Cu(111) on Y2Si2O7(110) (thortveitite structure)
functional: ML-r2SCAN+rVV10
remark: this method failed a lab check
ideal work of separation: 0.87 J/m2

Pd(111) on Si3N4(10−10) (β-silicon nitride structure)
functional: ML-r2SCAN+rVV10
remark: this method failed a lab check
ideal work of separation: 2.49 J/m2

Ir(111)/Nb-terminated Nb$_{2}$AlC(0001) (211 MAX structure)
functional: ML-r2SCAN+rVV10
remark: this method failed a lab check
ideal work of separation: 6.32 J/m2

Mo(110)/B-terminated MgB$_{2}$(0001) (aluminium diboride structure)
functional: ML-r2SCAN+rVV10
remark: this method failed a lab check
ideal work of separation: 6.22 J/m2

Zn(0001)/Sr-terminated SrSnO$_{3}$(010) (orthorhombic perovskite structure)
functional: ML-r2SCAN+rVV10
remark: this method failed a lab check
ideal work of separation: 0.75 J/m2

Tl(0001)/MoO$_{2}$(100) (tugarinovite structure)
functional: ML-r2SCAN+rVV10
remark: this method failed a lab check
ideal work of separation: 0.79 J/m2

Nb(110)/WO$_{3}$(010) (monoclinic tungsten trioxide structure)
functional: ML-r2SCAN+rVV10
remark: this method failed a lab check
ideal work of separation: 2.61 J/m2

Cu$_{3}$Au(111)/SiC(11$\bar{2}$0) (4H structure)
functional: ML-r2SCAN+rVV10
remark: this method failed a lab check
ideal work of separation: 2.50 J/m2

Tl(0001) on ZnTiO3(0001) (ilmenite structure)
functional: ML-r2SCAN+rVV10
remark: this method failed a lab check
ideal work of separation: 0.73 J/m2

K(110)/TiSi$_{2}$(001) (C49 structure)
functional: ML-r2SCAN+rVV10
remark: this method failed a lab check
ideal work of separation: 0.91 J/m2

Pb(111)/YOF(0001) (rhombohedral oxyfluoride structure)
functional: ML-r2SCAN+rVV10
remark: this method failed a lab check
ideal work of separation: 0.31 J/m2

CoAl(110)/SrF$_{2}$(110) (fluorite structure)
functional: ML-r2SCAN+rVV10
remark: this method failed a lab check
ideal work of separation: 0.48 J/m2

Ir(001) on NiSi2(110) (fluorite structure)
functional: ML-r2SCAN+rVV10
remark: this method failed a lab check
ideal work of separation: 5.04 J/m2

Ir(001)/TaC(001) (rock salt structure)
functional: ML-r2SCAN+rVV10
remark: this method failed a lab check
ideal work of separation: 4.20 J/m2

Pt$_{3}$Sn(111)/HfO$_{2}$(001) (tetragonal zirconia structure)
functional: ML-r2SCAN+rVV10
remark: this method failed a lab check
ideal work of separation: 0.87 J/m2

Bi(0001)/PbF$_{2}$(111) (fluorite structure)
functional: ML-r2SCAN+rVV10
remark: this method failed a lab check
ideal work of separation: 0.27 J/m2